1. Pb(100) contact to monolayer GaTe: ML-r²SCAN+rVV10 ideal work of separation (unrelaxed) 0.3 J/m^2
2. Ni(100) contact to monolayer PtTe2: ML-r²SCAN+rVV10 ideal work of separation (unrelaxed) 1.9 J/m^2
3. ZrSiS contact to monolayer WSSe (Se side down): ML-r²SCAN+rVV10 ideal work of separation (unrelaxed) 0.3 J/m^2
4. TaSe2 contact to monolayer PtTe2: ML-r²SCAN+rVV10 ideal work of separation (unrelaxed) 0.3 J/m^2
5. Mo(100) contact to monolayer PbI2: ML-r²SCAN+rVV10 ideal work of separation (unrelaxed) 2.6 J/m^2
6. monolayer Bi2Te3 on Ag(100): ML-r²SCAN+rVV10 ideal work of separation (unrelaxed) 0.8 J/m^2
7. NiAl(110) contact to monolayer GeS: ML-r²SCAN+rVV10 ideal work of separation (unrelaxed) 1.3 J/m^2
8. Ir(100) contact to monolayer BiOCl: ML-r²SCAN+rVV10 ideal work of separation (unrelaxed) 0.7 J/m^2
9. monolayer BiOBr on AuIn2(111): ML-r²SCAN+rVV10 ideal work of separation (unrelaxed) 0.3 J/m^2
10. PtTe contact to monolayer h-BN: ML-r²SCAN+rVV10 ideal work of separation (unrelaxed) 0.3 J/m^2
11. monolayer h-BN on Ir(111): ML-r²SCAN+rVV10 ideal work of separation (unrelaxed) 0.4 J/m^2
12. monolayer ZrS2 on Cr(100): ML-r²SCAN+rVV10 ideal work of separation (unrelaxed) 3.8 J/m^2
13. monolayer TiS3 on NbS2: ML-r²SCAN+rVV10 ideal work of separation (unrelaxed) 0.3 J/m^2
14. Cd(10-10) contact to monolayer ZrNCl: ML-r²SCAN+rVV10 ideal work of separation (unrelaxed) 0.3 J/m^2
15. monolayer phosphorene on Rh(111): ML-r²SCAN+rVV10 ideal work of separation (unrelaxed) 3.8 J/m^2
16. monolayer MoSSe (S side down) on TiSe2: ML-r²SCAN+rVV10 ideal work of separation (unrelaxed) 0.3 J/m^2